Neural-network predictions for real and hypothetical materials (not first-principles results)

La3SiGeBr (space group Pm, monoclinic)
functional: ML-DFT-HSE06
estimated energy band gap: 0.00 eV

UIn2KCl8 (space group P2/m, monoclinic)
functional: ML-r²SCAN+rVV10
me*: 12.1 mₑ

CaCu2SiSe4 (space group Pmn21, orthorhombic), Si(Ca) defect
functional: ML-DFT-HSE06
remark: further charges may be stable
(1+/0) defect level above the top of the valence band: 0.41 eV

Cu2InAsSe4 (space group I-4), O on As's site, in the growth that favours it most
functional: ML-r²SCAN with HSE06 band edges
remark: further charges may be stable
ΔHf (EF = E_VBM + Eg/2): 1.44 eV

Sb3GaTe2 (space group C2/c, monoclinic)
functional: ML-r²SCAN+rVV10
estimated energy band gap: 0.00 eV

IrY6Se5 (space group C2/m, monoclinic)
functional: ML-DFT-r2SCAN
intraband plasma energy at the r2SCAN level: 1.79 eV

CuCaSi2 (space group Cmcm, orthorhombic)
functional: ML-DFT-r2SCAN
estimated energy band gap: 0.00 eV

Cs4CdN2 (space group R-3m)
functional: ML-DFT-HSE06
estimated energy band gap: 1.15 eV

ZnTiNb2 (space group P4/mmm, tetragonal)
functional: ML-DFT-r2SCAN
estimated energy band gap: 0.00 eV

Bi2CuY6 (space group Cm, monoclinic)
functional: ML-r²SCAN+rVV10
heat of formation: -0.54 eV per atom

ThCaO2S (space group P4mm, tetragonal), (211) surface plane, from the bulk band edges
functional: ML-DFT-HSE06
ionization energy: 5.62 eV

BaSiAlO4F (space group P21/c)
functional: ML-DFT-r2SCAN
shear modulus: 35.3 GPa